Machine-learning estimates, not calculations

With surrogate HSE06 hybrid DFT, we obtain for O-site Si adjacent to Ti-site Nb in anatase (titanium dioxide) (remark: shallow levels aren't counted) a charge-state transition level (5+/3+) referenced to the VBM of 2.83 eV. Calculations on O-site S adjacent to Ga-site P in beta-gallium oxide with estimated HSE06 hybrid DFT yield a pair binding energy (positive means attraction) for Fermi level at the host's own trapped hole's level of -1.83 eV. Calculations on Ga-site Si adjacent to P-site F in GaP (gallium phosphide) with surrogate HSE06 hybrid DFT yield a pair binding energy (positive means attraction) for (F(P)-Si(Ga)) (q = +1) formed from F(P) (q = 0) + Si(Ga) (q = +1) of 0.56 eV. With ML-predicted HSE06 hybrid DFT, we obtain for interstitial vanadium adjacent to substitutional In in Si (silicon) a pair binding energy (positive means attraction) for Fermi energy at mid-gap of 0.98 eV. Calculations on Hf migration by the interstitial mechanism in BAs (F-43m) (zinc-blende, charge 0) with estimated r2SCAN meta-GGA yield a migration barrier of 2.64 eV. With surrogate HSE06 hybrid DFT, we obtain for C on Si's site next to Sc on Si's site in zinc-blende SiGe (F-43m) (an ordered alloy) a pair binding energy (positive means attraction) for Fermi energy at the conduction band edge of 0.24 eV. Calculations on C on Al's site next to Na on Al's site in θ-Al2O3 (C2/m) with surrogate HSE06 hybrid DFT (remark: shallow levels aren't counted) yield a charge-state transition level (+/0) under the CBM of 5.74 eV. Calculations on Al-site Zr adjacent to Al-site Mn in AlN (aluminum nitride) with ML-predicted HSE06 hybrid DFT (remark: shallow levels aren't counted) yield a charge-state transition level (+/0) referenced to the VBM of 1.75 eV.